Estimates for ideal, clean interfaces

compound & method & remark & ideal work of separation (W$_{sep}$) [J m⁻²] \\
\hline
AlB2-type ThNi$_2$(10-10) grown on L12 NbIr$_3$(100) & surrogate r²SCAN+rVV10 & - & 5.73 \\
orthorhombic Nb$_3$B$_4$(001) grown on hexagonal Mg(10-10) & surrogate r²SCAN+rVV10 & - & 2.81 \\
antifluorite Rh$_2$P(110) grown on rhombohedral Bi$_3$Se$_4$(0001) & surrogate r²SCAN+rVV10 & - & 1.3 \\
rock-salt TbAs(100) grown on tetragonal MoSi$_2$(101) & surrogate r²SCAN+rVV10 & - & 1.72 \\
orthorhombic AuSn$_4$(001) grown on hexagonal Sr(0001) & surrogate r²SCAN+rVV10 & - & 1.69 \\
Pm-3m ScRh3(100) on P42/mnm RuO2(110) & surrogate r²SCAN+rVV10 & - & 3.51 \\
tetragonal AlInAs$_2$(100) [zincblende (110)] grown on rhombohedral KYS$_2$(10-14) & surrogate r²SCAN+rVV10 & - & 0.6 \\
cubic Co$_2$MnSi(111) grown on orthorhombic NiGe(101) & surrogate r²SCAN+rVV10 & - & 4.03 \\
α-Ta(100) grown on tetragonal MgSiAs$_2$(001) & surrogate r²SCAN+rVV10 & this method failed a lab check: work of separation & 3.26 \\
cubic MgSe$_2$(110) grown on β-Mg$_2$Si(110) & surrogate r²SCAN+rVV10 & - & 1.5 \\
P21/c MoO2(010) on Im-3m Nb(111) & surrogate r²SCAN+rVV10 & - & 3.41 \\
face-centered cubic Ni(110) grown on fcc Au(110) & surrogate r²SCAN+rVV10 & - & 3.16 \\